Approximate values from a learned model for known or invented materials.

film of trigonal ZrTe2(0001) on cubic V3Sb(110)
functional: ML-r2SCAN+rVV10
contact potential difference Φ(ZrTe2) − Φ(V3Sb): 1.2 eV

Im-3m Li(110) on Pbcn W2C(010)
functional: ML-r2SCAN+rVV10
contact potential difference Φ(Li) − Φ(W2C): -1.5 eV

film of hexagonal Ti(0001) on fcc Co(110)
functional: ML-r2SCAN+rVV10
contact potential difference Φ(Ti) − Φ(Co): 0.1 eV

P-6m2 WN(10-10) on P6422 TaSi2(10-10)
functional: ML-r2SCAN+rVV10
contact potential difference Φ(WN) − Φ(TaSi2): 1.3 eV